Surrogate-model predictions

Crystal  Method  Remark  Work of separation (WoS) [J m⁻²]
BaPd(010) with an YPt2(110) overlayer  ML-estimated r²SCAN+rVV10  -  2
VTc(111) with a PdHg(110) overlayer  ML-estimated r²SCAN+rVV10  -  3.01
VB(010) with a LaCu2(0001) overlayer  ML-estimated r²SCAN+rVV10  -  3.95
P4/mmm CoPt(100) on Pm-3m TbHg(110)  ML-estimated r²SCAN+rVV10  -  3.95
P63/mmc Mo2GaC(0001) on Fm-3m ThN(100)  ML-estimated r²SCAN+rVV10  -  2.98
Fm-3m TiC(100) on P4/nmm SnO(001)  ML-estimated r²SCAN+rVV10  this method failed a lab check: work of separation  0.53
Ag3AsS4(010) with a Co2AlSi2(0001) overlayer  ML-estimated r²SCAN+rVV10  this method failed a lab check: work of separation  1.61
Ru(0001) with a TaSb2(001) overlayer  ML-estimated r²SCAN+rVV10  -  4.14